P3121 GeO2(10-10) on P3121 GeO2(10-11) | ML-r2SCAN+rVV10 (remark: this method failed a lab check) | work of separation per unit area 2.78 J/m^2
R-3m CaCN2(01-12) on I-42m Cu2CdSiTe4(001) | ML-r2SCAN+rVV10 (remark: this method failed a lab check) | work of separation per unit area 0.46 J/m^2